Learned estimates of DFT results for materials that may not exist (not first-principles results).

compound, theory, interface energy [J m⁻²]
Hf on O-terminated diamond(100), ML-DFT (r2SCAN), -6.2